These calculated values have been blurred a little, so none is exact

monoclinic HfO2, substitutional Si on the Hf site in the first coordination shell of Nb occupying one Hf site / approximate HSE06 / transition level above valence band (+1/0): 4.13 eV
diamond cubic Si [Fd-3m], As substituting for Si next to interstitial N / approximate HSE06 / defect-pair binding energy for As_Si(+1) + N_i(+1) → As_Si–N_i(+2): -0.15 eV
wurtzite GaN [P63mc], carbon at a nitrogen site paired with a lithium atom at an interstitial site / approximate HSE06 / equilibrium binding energy at the conduction band's bottom: 0.67 eV
4H-SiC, V_Si defect directly beside S occupying one C site / approximate HSE06 (remark: S_C–v_Si can rearrange into a lower defect; v_Si can rearrange into a lower defect) / fixed-charge binding energy for S_C(+2) + v_Si(-2) → S_C–v_Si(0): 4.56 eV